Estimates, from a fitted model

# ML-estimated fundamental gap [eV]; ML-estimated linear thermal expansion coefficient [10⁻⁶/K]
CeHBr2 = 3.01 20.1
Mn<sub>0.96</sub>Co<sub>0.04</sub>Ce<sub>2</sub>S<sub>4</sub> = 1.74 11.7
Zn<sub>2</sub>SiSe<sub>4</sub> (I-4) = 2.98 9.9
Cs<sub>2</sub>I<sub>6</sub>InNa (Fm-3m) = 2.12 36.4
EuPr<sub>2</sub>Se<sub>4</sub> = 1.40 13.0
NiGe<sub>2</sub>S<sub>4</sub> = 1.24 13.5
Cs<sub>0.85</sub>Rb<sub>0.15</sub>LuZnS<sub>3</sub> = 3.28 19.3
Ca0.92Cd0.08F2 = 9.92 19.0
RbBiP<sub>2</sub>O<sub>6</sub> = 3.70 16.5
Tl<sub>12</sub>As<sub>4</sub>S<sub>13</sub> = 1.80 24.3
Rb2Ge(AsSe3)2 = 1.65 28.5
RbPbI<sub>0.5</sub>Br<sub>2.5</sub> = 2.44 32.2
CH<sub>6</sub>NGeI<sub>3</sub> = 1.59 28.0
K3LaI6 = 3.91 33.5
CeMg3Te2Se3 = 1.82 11.0
Sc<sub>2</sub>Cd<sub>5</sub>Te<sub>5</sub>Se<sub>3</sub> = 1.38 9.1
Pb<sub>3</sub>Ga<sub>2</sub>(PO<sub>4</sub>)<sub>4</sub> = 4.39 11.6
Rb3NdF6 = 9.13 24.8
Mg<sub>0.8</sub>Hg<sub>0.2</sub>Zn<sub>2</sub>Te<sub>3</sub> = 2.11 7.2
Ba1.9Co0.1SbAsSe5 = 1.22 16.6
Na<sub>5</sub>GaTe<sub>4</sub> = 2.06 29.0
AlS = 2.64 12.0
Hg<sub>3</sub>Ge(BiSe<sub>4</sub>)<sub>2</sub> = 1.15 15.3
LiGaP2S7 = 3.09 14.9
EuLuS<sub>3</sub> = 1.61 10.5
Ba<sub>0.95</sub>Sr<sub>0.05</sub>TiO<sub>3</sub> = 3.27 9.1
Ga<sub>8</sub>SbP<sub>7</sub> (F-43m) = 1.89 5.2
Ag<sub>0.65</sub>Bi<sub>0.45</sub>Br<sub>0.03</sub>I<sub>1.97</sub> = 1.62 25.3
Rb<sub>0.6</sub>K<sub>0.4</sub>SrPS<sub>4</sub> = 3.78 23.0
Ca2ZnAs2 = 1.49 14.6
KVBr6 (Pa-3) = 1.28 33.8
Ge<sub>0.33</sub>Sn<sub>0.67</sub>S = 1.29 13.8